Surrogate-model predictions for materials that may not exist (not simulated directly).

ML-r²SCAN run on amorphous SiO2/HfO2 with an oxide layer of 75% Nb and 25% Ge (remark: a learned potential made the glass; this method failed a lab check; the HfO2 is largely crystalline) finished: threshold shift = -0.188 V
ML-r2SCAN with HSE06 band edges run on monoclinic WCaSr2O6, Li_Sr center (remark: further charges may be stable) finished: transition level above valence band (0/-1) = 1.30 eV